ML-r²SCAN predicts that largely disordered NiSr on amorphous HfO2 with 7 O/nm² between them (remark: a learned potential made the glass; this method failed a lab check) has a WF_eff of 3.47 eV.